Output of a DFT surrogate for real and hypothetical materials (not simulated directly)

amorphous aluminum lanthanum silicon oxide (La/(Al+La+Si) = 0.4, Si/(Al+La+Si) = 0.06)
functional: ML-HSE06 hybrid DFT
remark: a learned potential made the glass
predicted Eg including tail states: 5.27 eV

ScGe in contact with CdSe(000-1)
functional: ML-r2SCAN with HSE06 band edges
remark: this method failed a lab check
n-type barrier height: -0.08 eV

film of orthorhombic SrHfO3(010) on tetragonal TaBO4(110)
functional: ML-r2SCAN+rVV10 with HSE06 band edges
valence band step from TaBO4 to SrHfO3: 0.98 eV

Ba2La6SeO10 in R-3m, interstitial Se
functional: ML-r2SCAN+rVV10 with HSE06 band edges
remark: further charges may be stable
(0/−) thermodynamic transition level above the valence band edge: 2.30 eV